Estimates, from a fitted model

Columns: ML-estimated work function [eV]; ML-estimated bulk modulus K [gigapascals]; ML-estimated nanoindentation hardness [GPa]; ML-estimated highest optical mode frequency [cm^-1]; ML-estimated Young modulus [GPa]
Te5 V3: 4.97, 44.9, 2.34, 257, 63
Ba1 Bi2 Ga3 Pt2: 3.63, 72, 2.92, 216, 69
EuO₀.₈₆₄I₀.₀₉₆: 2.77, 85, 4.48, 271, 107
Ba2 Ga1 O6 Ta1: 4.27, 164, 10.9, 782, 226
Al4Ca: 3.65, 61, 2.81, 371, 56
Se9 Ta2: 4.70, 28.4, 1.52, 283, 41.1
Ca1 F1 Rh1 Se1: 4.26, 85, 2.98, 361, 92
Mo₄Ga₂₀.₇S₀.₃: 4.37, 85, 4.11, 317, 125
Cs₀.₇Rb₀.₃SnCl₃: 4.77, 18.3, 0.60, 157, 24.4
Tb1 Zr3: 3.58, 73, 1.52, 168, 89
Cd1 H5 N5 O2 Sr6: 3.09, 53, 3.77, 2285, 70
Mg5N4: 3.73, 119, 8.2, 706, 198
Pd₀.₅Cu₀.₅CoO₂: 5.28, 204, 9.2, 733, 212
Zr₀.₉₅Nb₀.₀₅C₀.₉₁: 3.85, 220, 25.8, 530, 394
Pr0.95Nd0.05B5.87: 2.98, 169, 24.2, 1216, 263
La0.9Sm0.1B5.86: 2.82, 172, 23.9, 1195, 284
PrNi2.93B2.93: 3.50, 167, 12.7, 693, 208
LaSi3: 3.84, 79, 5.1, 388, 123
Ti6FeP2: 3.89, 153, 11.9, 411, 240
Re₀.₁₆W₀.₈₄C: 4.90, 409, 28.6, 713, 643
Ta₀.₉₅V₀.₀₅: 4.35, 200, 1.66, 209, 180
B2 Ni1: 5.31, 241, 19.1, 860, 294
Se9N10: 4.91, 12.5, 0.92, 1119, 20.1
Cu1 Mn1: 4.35, 99, 2.62, 228, 128